Surrogate-model predictions for known or invented materials (not simulated directly):

Crystal, Theory, Remark, Effective work function [eV]
"Tl3Co/a-ZrO2 interface, interfacial oxygen 4.5 nm⁻²", ML-DFT (r2SCAN), a learned potential made the glass; this method failed a lab check, 4.7
crystalline ReRh/a-HfSiO4 interface, ML-DFT (r2SCAN), a learned potential made the glass; this method failed a lab check, 4.9
crystalline Zr3MoN4/a-SiO2 interface, ML-DFT (r2SCAN), a learned potential made the glass; this method failed a lab check, 3.2
HfMo/a-HfSiO4 interface, ML-DFT (r2SCAN), a learned potential made the glass; this method failed a lab check, 4.0
Au3Ti/a-SiO2 interface, ML-DFT (r2SCAN), a learned potential made the glass; this method failed a lab check, 4.3
crystalline Ru3Zr/a-HfSiO4 interface, ML-DFT (r2SCAN), a learned potential made the glass; this method failed a lab check, 4.4
"crystalline NbRe/a-ZrO2 interface, interfacial oxygen 4.5 nm⁻²", ML-DFT (r2SCAN), a learned potential made the glass; this method failed a lab check, 4.0
"crystalline V3IrN4/a-ZrO2 interface, interfacial oxygen 7 nm⁻²", ML-DFT (r2SCAN), a learned potential made the glass; this method failed a lab check, 5.4